Machine-learning estimates for possibly hypothetical materials (not simulated directly).

Compound & Theory & Remark & E$_{form}$ [eV/atom] \\
\hline
SiCNH glass (atomic ratio Si:C:N:H = 27:41:29:3, 2.903 g/cm3) & ML-r²SCAN+rVV10 & a learned potential made the glass & -0.2 \\
Zr$_{0.53}$Ti$_{0.4}$La$_{0.07}$O$_x$ glass & ML-r²SCAN+rVV10 & a learned potential made the glass & -3.5 \\
silicon aluminum yttrium oxynitride glass (Si$_{0.55}$Al$_{0.23}$Y$_{0.22}$O$_{1.427}$N$_{0.232}$) & ML-r²SCAN+rVV10 & a learned potential made the glass & -2.9 \\
Ga$_{0.47}$Ti$_{0.32}$H$_{0.16}$O$_{0.05}$ glass (2.405 g/cm3) & ML-r²SCAN+rVV10 & a learned potential made the glass & -0.4 \\